ML-DFT (r2SCAN) gives NaAg3O2 (Ibam) (at 300 K) a lattice heat diffusivity of 1.00 mm²/s.
ML-DFT (r2SCAN) predicts that hexagonal BaHfO9Si3 (#188) (at a temperature of 300 K) has a lattice heat diffusivity of 1.44 mm²/s.
ML-r2SCAN+rVV10 gives Ag<sub>2</sub>MnSiTe<sub>3</sub>Se (Cm, #8) (evaluated at temperature T = 300 K) a lattice heat diffusivity of 0.40 mm²/s.
ML-DFT (r2SCAN) gives Sm3AuGeS7 (P63) (at 300 K) a lattice heat diffusivity of 1.18 mm²/s.
ML-DFT (r2SCAN) gives Be<sub>2</sub>GeON<sub>2</sub> (R-3m, #166) (evaluated at temperature T = 300 K) a lattice heat diffusivity of 19.0 mm²/s.
ML-DFT (r2SCAN) gives HgW<sub>2</sub>Se<sub>2</sub>S<sub>2</sub> (P-3m1, #164) (evaluated at temperature T = 300 K) a lattice heat diffusivity of 7.8 mm²/s.
ML-DFT (r2SCAN) gives SbAsTe<sub>2</sub>Se (P3m1, #156) (evaluated at temperature T = 300 K) a lattice heat diffusivity of 0.93 mm²/s.
ML-DFT (r2SCAN) gives YScAl<sub>2</sub>O<sub>6</sub> (Imm2, #44) (evaluated at temperature T = 300 K) a lattice heat diffusivity of 2.46 mm²/s.